Estimates, from a fitted model

At room temperature the ML-estimated Debye temperature of Ca3.9Ce0.1Bi3 is approximately 177 K.
The ML-estimated characteristic Debye temperature of Nb1.59Rh0.41 is usually quoted as 427 K.